Machine-learning estimates, not calculations

| Crystal | Method | Remark | Work of separation [J/m²] |
|---|---|---|---|
| Pbcn BiVO4(001) on R-3m RbTbSe2(10-14) | ML-predicted r2SCAN+rVV10 | - | 0.61 |
| ZnGa<sub>2</sub>O<sub>4</sub>(001)/Ca(111) interface | ML-predicted r2SCAN+rVV10 | this method failed a lab check: a work of adhesion's change between two substrates | 1.9 |
| PrMg<sub>2</sub>(100)/Ti<sub>3</sub>AlC(110) interface | ML-predicted r2SCAN+rVV10 | - | 2.84 |
| ReO<sub>3</sub>(110)/Li(110) interface | ML-predicted r2SCAN+rVV10 | this method has passed no lab check, and failed one on pairs that react | 2.55 |